Rough figures, taken from calculations and perturbed at random.

For a system consisting of the tungsten Σ5(100) twist boundary with interstitial nitrogen at site 2, the approximate r2SCAN (Ansatz, on a learned potential's structure, coarse mesh) segregation energy normalised per defect is -3.12 eV.
With approximate DFT-r2SCAN, the Gibbs free energy of grain boundary segregation for Rh in the Ni matrix (T = 850 K) is -0.4 eV.
What does approximate HSE06 (Ansatz, unrelaxed, k points: 2) give for the impurity segregation energy from the bulk of the Si/amorphous Ti0.50Si0.50 interface (sample 15) with Ga in place of Si at site 3 of layer 1 (neighboring atoms: 2 Ti and 3 Si)? -0.97 eV.
The unrelaxed work of separation W_sep that approximate r2SCAN+rVV10 assigns to 1L-WSe2 supported on Y(0001) is about 2.38 J/m2.
